Ag3F8Na2 in P-1, fluorine vacancy diffusion, ion charge: -1, path: the easiest / ML-HSE06 on a learned potential's paths / activation barrier for hopping: 0.30 eV
Ac2Ge2O7 in P-1, actinium vacancy diffusion, ion charge: 2, path: the easiest / ML-r2SCAN on a learned potential's paths / activation barrier for hopping: 2.13 eV
GdAl35N36 in P3m1, Gd migration by the interstitial mechanism, charge: 2, path: the easiest / ML-r2SCAN on a learned potential's paths / activation barrier for hopping: 2.07 eV
O8ThZr3 in P-1, oxygen vacancy diffusion, ion charge: -2, path: the easiest / ML-HSE06 on a learned potential's paths / activation barrier for hopping: 0.63 eV
LaPa7O19 in R3m, La migration by the vacancy mechanism, charge: 3, path: the easiest / ML-r2SCAN on a learned potential's paths / activation barrier for hopping: 3.24 eV
Pd2Cu3Hg2 in Cmcm, Cu migration by the vacancy mechanism, path: the easiest / ML-r2SCAN on a learned potential's paths / activation barrier for hopping: 0.67 eV
KMoN3O11 in C2/c, potassium vacancy diffusion, ion charge: 1, path: the easiest / ML-HSE06 on a learned potential's paths / activation barrier for hopping: 1.01 eV
B3Cd3KO14Pb3 in C2/c, boron vacancy diffusion, ion charge: 2, path: the easiest / ML-HSE06 on a learned potential's paths / activation barrier for hopping: 2.02 eV
Rb3S4Ta in I-43m, rubidium vacancy diffusion, ion charge: 1, path: the easiest / ML-r2SCAN+rVV10 on a learned potential's paths / activation barrier for hopping: 0.37 eV
BiAlO4 in Cmmm, Al migration by the vacancy mechanism, charge: 2, path: the easiest / ML-HSE06 on a learned potential's paths / activation barrier for hopping: 2.29 eV
ZnTe in F-43m, Zn migration by the vacancy mechanism, charge: 2, path: the easiest / ML-r2SCAN on a learned potential's paths / activation barrier for hopping: 1.29 eV
KThSe2F in P21/m, F migration by the interstitial mechanism, charge: -1, path: the easiest / ML-r2SCAN+rVV10 on a learned potential's paths / activation barrier for hopping: 0.52 eV